Approximate values from a learned model for real and hypothetical materials

compound & symmetry & theory & remark & result \\
\hline
Cd (10-10)–single-layer h-BN interface & - & ML-r2SCAN+rVV10 with HSE06 band edges & this method failed a lab check & electron barrier 2.71 eV \\
Al4CuSn & C2/m & ML-r²SCAN & - & formation energy 0.07 eV/atom \\
melt-quenched amorphous 70.6HfO2·22.5ZrO2·7Nb2O5 & - & ML-r2SCAN with HSE06's shift & a learned potential made the glass; this method failed a lab check & estimated Tauc gap 4.48 eV \\
Ti18TaFeC20 & I4/m & ML-r²SCAN & - & formation energy -0.86 eV/atom \\